A fitted model's guesses for materials that may not exist (not calculations):

According to ML-r2SCAN+rVV10 with HSE06 band edges, Ag(001) on LiNbO3(11−20) (lithium niobate structure) has an n-SBH of 0.69 eV.

According to ML-r2SCAN+rVV10 with HSE06 band edges, Cu(111) on LaInO3(100) (orthorhombic perovskite structure) has an n-SBH of 1.58 eV.

At the ML-r2SCAN+rVV10 with HSE06 band edges level, the MgF2 (101)/In (101) interface shows an n-SBH of 2.68 eV.

According to ML-r2SCAN+rVV10 with HSE06 band edges, the NaCl (001)/Cu3Au (111) interface has an n-SBH of 3.18 eV.

At the ML-r2SCAN+rVV10 with HSE06 band edges level, Co(0001) on HfGeO4(112) (scheelite structure) shows an n-SBH of 2.81 eV.

At the ML-r2SCAN+rVV10 with HSE06 band edges level, the MgSiN2 (100)/Pt (111) interface shows an n-SBH of 3.65 eV.

At the ML-r2SCAN+rVV10 with HSE06 band edges level, Sc(0001) on BaO(001) (rock salt structure) shows an n-SBH of -0.14 eV.

According to ML-r2SCAN+rVV10 with HSE06 band edges, the bixbyite-structured In2O3 (110)/V (110) interface has an n-SBH of -0.62 eV.

At the ML-r2SCAN+rVV10 with HSE06 band edges level, the SrF2 (110)/Ga (010) interface shows an n-SBH of 3.83 eV.

According to ML-r2SCAN+rVV10 with HSE06 band edges, the polar orthorhombic hafnia-structured ZrO2 (100)/Zr (0001) interface has an n-SBH of 1.07 eV.

According to ML-r2SCAN+rVV10 with HSE06 band edges, the polar orthorhombic hafnia-structured HfO2 (110)/Co (0001) interface has an n-SBH of 2.76 eV.

At the ML-r2SCAN+rVV10 with HSE06 band edges level, the Zr-terminated SrZrO3 (010)/Re (0001) interface shows an n-SBH of 1.91 eV.

According to ML-r2SCAN+rVV10 with HSE06 band edges, the CaSnO3 (001)/In (101) interface has an n-SBH of 0.63 eV.

According to ML-r2SCAN+rVV10 with HSE06 band edges, the KTaO3 (110)/NiAl (110) interface has an n-SBH of -0.42 eV.

At the ML-r2SCAN+rVV10 with HSE06 band edges level, Pt3Sn(111) on TiO2-ended BaTiO3(001) (cubic perovskite structure) shows an n-SBH of 0.40 eV.

According to ML-r2SCAN+rVV10 with HSE06 band edges, the TiO2-terminated BaTiO3 (001)/CuPd (110) interface has an n-SBH of 0.25 eV.

According to ML-r2SCAN+rVV10 with HSE06 band edges, the KCl (110)/Au (001) interface has an n-SBH of 3.36 eV.

At the ML-r2SCAN+rVV10 with HSE06 band edges level, the CaF2 (111)/Ga (010) interface shows an n-SBH of 3.90 eV.

According to ML-r2SCAN+rVV10 with HSE06 band edges, the BeAl2O4 (101)/Cd (0001) interface has an n-SBH of 4.30 eV.

At the ML-r2SCAN+rVV10 with HSE06 band edges level, Pt(001) on KCl(110) (rock salt structure) shows an n-SBH of 3.17 eV.

At the ML-r2SCAN+rVV10 with HSE06 band edges level, the corundum-structured In2O3 (0001)/Nb (110) interface shows an n-SBH of -0.74 eV.

At the ML-r2SCAN+rVV10 with HSE06 band edges level, the Sc2Si2O7 (111)/W (110) interface shows an n-SBH of 2.01 eV.

At the ML-r2SCAN+rVV10 with HSE06 band edges level, the Sc2O3 (110)/Pt3Sn (111) interface shows an n-SBH of 2.87 eV.

According to ML-r2SCAN+rVV10 with HSE06 band edges, the Zr-terminated CaZrO3 (010)/Al (111) interface has an n-SBH of 1.52 eV.

At the ML-r2SCAN+rVV10 with HSE06 band edges level, the Bi2O3 (−101)/Ag (001) interface shows an n-SBH of 1.43 eV.

According to ML-r2SCAN+rVV10 with HSE06 band edges, the YF3 (111)/Os (0001) interface has an n-SBH of 4.38 eV.

At the ML-r2SCAN+rVV10 with HSE06 band edges level, the Ta3N5 (011)/Ni (111) interface shows an n-SBH of 0.27 eV.

According to ML-r2SCAN+rVV10 with HSE06 band edges, the SrO (110)/W (110) interface has an n-SBH of 0.79 eV.

At the ML-r2SCAN+rVV10 with HSE06 band edges level, the CaO (001)/CuAu (101) interface shows an n-SBH of 3.16 eV.

At the ML-r2SCAN+rVV10 with HSE06 band edges level, the Zr-terminated SrZrO3 (101)/Fe (110) interface shows an n-SBH of 1.85 eV.

According to ML-r2SCAN+rVV10 with HSE06 band edges, the rutile-structured TiO2 (101)/Ti (0001) interface has an n-SBH of 0.38 eV.

According to ML-r2SCAN+rVV10 with HSE06 band edges, Ce(001) on SiO2(0001) (quartz structure) has an n-SBH of 1.19 eV.